All results below come from a machine-learned surrogate that estimates what the named method would give; none is a calculation or measurement. Some random noise has been added.

Q: What is the ML-r2SCAN bulk-to-interface transfer energy (dopant energy at the best interface site minus that in the semiconductor) for interstitial Ta at the interface between amorphous Tm0.7Al0.3O0.91N0.39 and SiGe3(001) (remark: an idealized interface; a learned potential made the glass)? A: -6.73 eV.
ML-r2SCAN predicts the segregation energy (final minus initial energy as the dopant leaves the semiconductor interior for the best interface site) for substitutional Be on the Ge site located at the Ge(111)/NbNi3 (relaxed from COD 1522733) boundary (remark: an idealized interface) to be about -0.9 eV.
The value we adopt for the ML-r2SCAN segregation energy (minimum dopant energy over interface sites minus its energy within the semiconductor) of substitutional C placed at the amorphous Ho0.7Si0.3O1.41N0.16-on-Ge(001) interface (remark: an idealized interface; a learned potential made the glass) is -0.9 eV.
As for a substitutional B atom at the interface of Si(111) with an overlayer of V3Ge (relaxed from COD 1538974) (remark: an idealized interface), the interfacial dopant segregation energy with ML-r2SCAN comes out at about -1.7 eV.
In the case of an interstitial B atom at the interface of Si(111) with an overlayer of VGe2 (remark: an idealized interface), the interface segregation energy from ML-r2SCAN is -3.6 eV.
The dopant segregation energy (best interface site relative to the semiconductor interior, negative if the interface is preferred) for interstitial Au at the interface of V3Pt (relaxed from COD 1538794) on Si(111) (remark: an idealized interface), according to ML-r2SCAN, is about -1.4 eV.
When Se on a host lattice site placed at the Hf2Cu-on-Si(110) interface (remark: an idealized interface) is treated with ML-r2SCAN, the interfacial segregation energy (energy at the preferred interface site, taking the semiconductor interior as zero) is about -1.9 eV.
ML-r2SCAN segregation energy (negative when the best interface site is more stable than a site inside the semiconductor) for C on a host lattice site at the SiGe(001) face beneath a layer of Sc (hcp) (remark: an idealized interface): about -1.6 eV.
Method: ML-r2SCAN; property: bulk-to-interface transfer energy (dopant energy at the best interface site minus that in the semiconductor); structure: the Fe_i defect placed at the amorphous Ti0.8B0.2O1.63N0.18-on-SiGe(001) interface (remark: an idealized interface; a learned potential made the glass); value: -0.1 eV.
For a system consisting of a single N interstitial at the Sb (arsenic type)/Si(001) interface (remark: an idealized interface), the ML-r2SCAN interfacial segregation energy (energy at the preferred interface site, taking the semiconductor interior as zero) is about -1.0 eV.
The segregation energy (best interface site versus semiconductor bulk, negative values favour pile-up) for ScRu on Si(001) with S on the Si sublattice at the interface (remark: an idealized interface), according to ML-r2SCAN, is -2.5 eV.
Next is the Mo interstitial in the interfacial region of Cd/Si(110) (remark: an idealized interface), where ML-r2SCAN puts the energy of segregation (dopant at the optimal interface site minus dopant in the semiconductor) at -1.3 eV.
ML-r2SCAN puts the interfacial segregation energy (energy at the preferred interface site, taking the semiconductor interior as zero) for CuGa2 on Ge(111) with a substitutional Zn atom at the interface (remark: an idealized interface) at 0.11 eV.
Modelling Pt2Ga3 on Si(111) with an interstitial Pd atom at the interface (remark: an idealized interface) with ML-r2SCAN, one finds that the segregation energy per atom (most stable interface position minus a position inside the semiconductor) is -1.3 eV.
The ML-r2SCAN prediction for the solute segregation energy (energy with the dopant at its preferred interface site less that with it in the semiconductor) of a single Al atom replacing Si at the interface between amorphous ZrO1.71N0.19 and SiGe3(001) (remark: an idealized interface; a learned potential made the glass) is -0.4 eV.
Within ML-r2SCAN, the energy of segregation (dopant at the optimal interface site minus dopant in the semiconductor) for the Zn/SiGe(110) interface with the Bi_Si substitutional defect (remark: an idealized interface) comes to about -1.32 eV.
Checked the ML-r2SCAN segregation energy per atom (most stable interface position minus a position inside the semiconductor) for the Be_Si substitutional defect where HfW2 meets Si(110) (remark: an idealized interface) and got -2.4 eV.
Property: segregation energy (dopant energy at the best interface site minus that inside the semiconductor); system: a substitutional Zn atom where Mo3Ge (A15) meets Si(110) (remark: an idealized interface); ML-r2SCAN value: -2.19 eV.
